ML estimates (not calculations).

Q: What does ML-r2SCAN give for Ru7Rh (Fm-3m, no. 225)?
A: The widest phonon gap is 0 cm-1.